Crystal & Theory & Interface dipole [eV] \\
\hline
film of AlGaN$_2$(010) [wurtzite (10-10)] on beryllium carbide (111) & ML-r2SCAN+rVV10 & 0.50 \\